# Learned estimates of DFT results for real and hypothetical materials (not first-principles results)

Ti2Pd on InP(001) by ML-r²SCAN → interfacial energy -0.4 J/m2
V₃Pt/diamond(110) stack by ML-r²SCAN → interfacial energy 3.4 J/m2
SrVO3 on GaN(0001) by ML-r²SCAN → interfacial energy 0.2 J/m2
WB/ZnTe(001) stack by ML-r²SCAN → interfacial energy 2.0 J/m2
LaRu₂/ZnSe(110) stack by ML-r²SCAN → interfacial energy -1.7 J/m2
ZrGe2 on c-BN(001) by ML-r²SCAN → interfacial energy 2.7 J/m2
VRh₃/SiGe(001) stack by ML-r²SCAN → interfacial energy -0.7 J/m2
ZrN on Si(110), with segregated Al by ML-r²SCAN → interfacial energy 1.4 J/m2
ScCu on ZnO(000-1) by ML-r²SCAN → interfacial energy -5.3 J/m2
Mo/BeTe(001) stack by ML-r²SCAN → interfacial energy 1.8 J/m2
Pt3Zn on Ge(111) by ML-r²SCAN → interfacial energy -0.4 J/m2
IrSn₂/H-terminated diamond(110) stack by ML-r²SCAN → interfacial energy 0.0 J/m2
PtSn₂/InAs(110) stack by ML-r²SCAN → interfacial energy 0.7 J/m2
Rh₃Se₈/GaN(101̄0) stack by ML-r²SCAN → interfacial energy 1.7 J/m2
ScAg/H-terminated diamond(110) stack by ML-r²SCAN → interfacial energy 0.2 J/m2
YIn/BP(110) stack by ML-r²SCAN → interfacial energy 0.2 J/m2